A fitted model's guesses for real and hypothetical materials:

Calculations on monoclinic C13H17NO in P21 with ML-DFT-r2SCAN yield a hole mass of 10.4 m_e.

With ML-DFT-r2SCAN, we obtain for the Y_Se–Se_Y double antisite in monoclinic Y2Se3 (yttrium(III) selenide) in Cc (charge: 0) an energy to exchange two nearby atoms of 8.09 eV.

With ML-DFT-r2SCAN, we obtain for an orthorhombic Cr5 Ge3(211) slab in Imma a surface energy of 1.17 J/m².

Calculations on N replacing O (N_O) in orthorhombic Ho1 Na1 O6 Ti2 in Pmn21 (in the growth that favours it most) with ML-r²SCAN with HSE06 band edges (remark: further charges may be stable) yield a formation energy with Fermi level in mid gap of 2.09 eV.